A machine-learned model estimated all of the following values to approximate the stated functional; they are not calculations or measurements. Some random noise has been added.

In this work, the binding energy (neutral pair relative to its separate neutral parts, positive if bound) for the 1NN complex of a single Cd atom replacing Si with As on a host lattice site in Si at the surrogate HSE06 level is about 1.7 eV.
[surrogate r2SCAN] The interfacial work of separation for Ba(110) on CuAl2-type Ta2Si(112) with Ti at 1.81 monolayer coverage where the two meet (remark: not checked against measurements) is 1.4 J/m².
This section concerns the 1NN complex of Sb occupying one S site with a single Pd adatom in monolayer WS2, whose defect-pair binding energy (all species neutral, positive for attraction) in surrogate HSE06 is 2.4 eV.
Evaluating the binding energy (separated minus paired, all defects neutral) for substitutional Fe on the B site paired with Al at an interstitial site at nearest-neighbour distance in cubic BN with surrogate HSE06 gives 4.5 eV.
At the surrogate r2SCAN level, the relaxed work of adhesion for the Sb(0001)/SrF2(111) (fluorite structure) stack with a sheet density of 7.0e14 Cr atoms per cm² between the layers (remark: not checked against measurements) is 0.5 J/m².
Using surrogate r2SCAN, we find that the interfacial work of separation (both surfaces relaxed, impurity retained by the one that binds it more strongly) for a layer of Ag(001) on a substrate of SnO2(101) (rutile structure) with Cl at 4.3 atoms per nm² sandwiched between them (remark: not checked against measurements) is 0.41 J/m².
For reference, the surrogate r2SCAN segregation energy per atom (most stable interface position minus a position inside the semiconductor) for WGe2 on Si(111) with Sb on the Si sublattice at the interface (remark: an idealized interface) is -0.9 eV.
Surrogate r2SCAN puts the segregation energy for an interface between Y and Ge(111) containing interstitial Fe (remark: an idealized interface) at about -1.9 eV.
What does surrogate HSE06 give for the total binding energy of a vacancy with one In and two S on neighbouring lattice sites in silicon (remark: all defects neutral)? 7.2 eV.
What does surrogate r2SCAN give for the separation energy per unit area (after relaxation, impurity kept on the side that minimizes the energy) of the Pb(111)-on-rock salt-type NaCl(001) interface carrying 6.5 atoms/nm² of Mg (remark: not checked against measurements)? about 0.2 J/m2.
Estimated defect binding energy (pair and separate parts all uncharged, positive means bound) for the first-neighbour pair formed by one Mn atom in an interstitial position and substitutional O on the Ge site in SiGe (F-43m) (surrogate HSE06): 2.1 eV.
